# Output of a DFT surrogate for real and hypothetical materials (not simulated directly)

Mg2Al3VSe8 in R-3m was studied in ML-r2SCAN, where its Debye temperature (Θ_D) equals 298 K.
Within ML-r2SCAN, MgHfGa2 in P4/mmm is found to have a Debye temperature (Θ_D) of 359 K.
Ti6ZnBi in P-6m2 was studied in ML-r2SCAN, where its Debye temperature (Θ_D) equals 306 K.
HfP in P6_3/mmc was studied in ML-r2SCAN, where its Debye temperature (Θ_D) equals 389 K.